These calculated values have been blurred a little, so none is exact.

The binding energy (positive if they attract) (Sc_Ga(0) + Zn_Ga(0) → Sc_Ga–Zn_Ga(0)) for the (Sc_Ga–Zn_Ga) defect complex in wurtzite GaN, according to approximate DFT-r2SCAN, is about 0.11 eV.
The approximate DFT-r2SCAN result for the segregation energy (from the interior of Si0.75Ge0.25) of Ga_Ge or Ga_Si at the Si0.75Ge0.25/Si(001) interface (at a coverage of 0.84 × 10¹⁴ atoms cm⁻²) (remark: the alloy is an ordered stand-in) is 0.0 eV.
With the approximate DFT-HSE06 functional, the segregation energy (from the interior of Si) for Cl as an interstitial at the interface of GaP on Si(001) (1.69×10¹⁴ per cm²) works out to about -0.12 eV.
Using approximate DFT-r2SCAN, we find that the migration barrier (within the (0 1 0) plane) for H migration by the interstitial mechanism in HfZrO4 (Pc, ordered ferroelectric, charge +1) is 0.45 eV.
Here the binding energy (positive if they attract) (C_B(+1) + H_i(0) → C_B–H_i(+1)) for the (C_B–H_i) defect complex in BN (#216) is given by approximate DFT-HSE06 as 1.3 eV.
Checked the approximate PBE0 transition level above valence band (+2/+1) for the (Si_Ga–F_i) defect complex in InGaZnO4 (#10, alloy in an ordered configuration) (remark: Si_Ga–F_i(+2) can rearrange into a lower defect; Si_Ga–F_i can rearrange into a lower defect; the host may rearrange around Si_Ga–F_i(+2)) and got about 0.27 eV.
Approximate r2SCAN+rVV10 | hexagonal NiSb(10-11)/cubic BaZrO3(100) (remark: this method failed a lab check: work of separation) | work of separation | about 1.1 J/m²
In this work, the conduction offset (film less substrate) for a cubic Rb3AuO(110)/cubic InAs(110) junction at the approximate r2SCAN+rVV10 with HSE06 band edges level is about 1.42 eV.
Using approximate r2SCAN with HSE06 band edges, we find that the electron barrier for a film of TiPt3 on 6H-SiC(000-1) (remark: this method failed its lab check) is about 0.55 eV.
Applied to Al0.8125Ga0.1875As0.125Sb0.875/GaSb on GaSb(001), approximate HSE06 with spin–orbit coupling gives the hole barrier from the first layer into the second as -0.31 eV.
The table lists the approximate HSE06 with spin–orbit coupling hole barrier from the first layer into the second for the Hg0.1875Zn0.8125S0.75Te0.25/GaAs heterojunction (substrate: GaAs(110)) as -0.55 eV.
Result for the (Mg_Ga–S_O) defect complex in beta-Ga2O3 (#12), approximate DFT-r2SCAN level, metastable transition level above valence band (+2/+1): about 0.5 eV.
Within the approximate r2SCAN+rVV10 with HSE06 band edges approximation, the electron barrier from the lower sheet into the upper for 1L-AlOCl/1L-ZrS3 takes the value about 3.13 eV.
For a cubic PbS(100)/rhombohedral RbLaSe2(10-11) junction, the approximate r2SCAN+rVV10 with HSE06 band edges conduction offset (film less substrate) is about -1.73 eV.
Going by approximate DFT-r2SCAN, the upper bound on the migration barrier (in all three dimensions) for Fe migration by the interstitial mechanism in ZnO (P63mc, wurtzite, charge +2, unpaired electrons: 4) should be 0.0 eV.
